Compound	Space group	System	Functional	Remark	Result
Be$_{3}$B$_{8}$O$_{6}$N$_{6}$ (101)	Pmm2	-	ML-r2SCAN	-	E$_{vac}$ − E$_{VBM}$ 6.19 eV
ReMnAl3	Aem2	-	ML-r2SCAN	-	predicted E$_{gap}$ 0.00 eV
β-AlGaO$_{3}$/β-(In$_{x}$Ga$_{1-x}$)$_{2}$O$_{3}$ (x = 0.25) heterojunction, (001) orientation, at the in-plane lattice constant of β-Ga$_{2}$O$_{3}$	-	-	an ML model of a dielectric-dependent hybrid + spin-orbit coupling	this method failed a lab check	valence band offset E$_{v}$(β-AlGaO$_{3}$) − E$_{v}$(β-In$_{0.5}$Ga$_{1.5}$O$_{3}$) -0.24 eV
AlCoO2Cl2	Pmm2	-	ML-r2SCAN+U+rVV10	-	effective mass of holes 1.46 m_e
Ti$_{6}$Co$_{5}$SiP$_{7}$	P$\bar{4}$m2	-	ML-r2SCAN	-	modulus of rigidity (G) 115 GPa
Sn$_{3}$Ni/HfSiO$_{4}$ interface	-	-	ML-r2SCAN	a learned potential made the glass	W$_{sep}$ (unrelaxed) 0.20 J/m^2
CoAuSe$_{2}$ (10$\bar{1}$4)	R$\bar{3}$m	-	ML-r2SCAN+D4	-	electron work function 5.26 eV
Be$_{4}$SiO$_{3}$N$_{2}$ (101)	I$\bar{4}$m2	from the bulk band edges	ML-r2SCAN	-	E$_{vac}$ − E$_{VBM}$ 6.71 eV
Mg$_{2}$RuIrSi$_{2}$	P$\bar{4}$m2	-	ML-r2SCAN	-	formation energy -0.60 eV/atom
amorphous AlHfO$_{x}$N$_{y}$ (Al:Hf = 73:27, O:N = 95:5)	-	-	ML-r2SCAN with HSE06's shift	a learned potential made the glass; this method failed a lab check	predicted Tauc gap 5.31 eV
Mo$_{4}$CoBe$_{4}$Ge	P4/m	-	ML-r2SCAN	-	formation energy -0.16 eV/atom
amorphous Ta78Sr22 oxide	-	-	ML-r2SCAN+rVV10	a learned potential made the glass	volumetric mass density 7.12 g/cm³
amorphous AlSiO$_{x}$N$_{y}$ (Al:Si = 50:50, O:N = 67:33)	-	-	ML-r2SCAN	a learned potential made the glass	ΔE$_{f}$ -2.32 eV/atom
Nd$_{3}$AsS$_{3}$	R3c	-	ML-r2SCAN+rVV10	-	incompressibility 80 GPa
RuZr$_{2}$Si$_{6}$	C222	-	ML-r2SCAN	-	incompressibility 156 GPa
K$_{4}$CrO$_{4}$ (010)	P$\bar{1}$	-	ML-r2SCAN	-	E$_{vac}$ − E$_{VBM}$ 1.51 eV
Na$_{4}$Al$_{3}$HTi$_{3}$O$_{12}$ (100)	P$\bar{4}$3n	-	ML-r2SCAN	-	E$_{vac}$ − E$_{VBM}$ 5.45 eV
Mo$_{3}$Sn	P4/nmm	-	ML-r2SCAN	-	predicted E$_{gap}$ 0.00 eV
film of NaScO$_{2}$(10$\bar{1}$4) on BaSnO$_{3}$(100)	-	-	ML-r2SCAN+rVV10 with HSE06 band edges	-	valence band offset E$_{v}$(NaScO$_{2}$) − E$_{v}$(BaSnO$_{3}$) 0.25 eV
Cu$_{2}$MgAl$_{3}$	P$\bar{4}$m2	-	ML-r2SCAN, from the Fermi surface	-	average plasma frequency 7.55 eV
amorphous B$_{0.45}$Y$_{0.4}$Hf$_{0.15}$O$_{1.575}$	-	-	ML-r2SCAN	a learned potential made the glass	static k value 12.4
In$_{0.1875}$Al$_{0.125}$Ga$_{0.6875}$As/AlAs$_{1-x}$P$_{x}$ (x = 0.625) heterojunction, (110) orientation, at the in-plane lattice constant of GaAs	-	-	ML-HSE06 + spin-orbit coupling	this method failed a lab check	conduction band offset E$_{c}$(AlAs$_{0.375}$P$_{0.625}$) − E$_{c}$(In$_{0.1875}$Al$_{0.125}$Ga$_{0.6875}$As) -0.06 eV
WCoCa2O6	P-1, #2	-	ML-r2SCAN+U	-	formation energy -2.62 eV/atom
AuHoS$_{2}$ (0001)	R$\bar{3}$m	from the bulk band edges	ML-HSE06	4f levels left out	E$_{vac}$ − E$_{VBM}$ 5.93 eV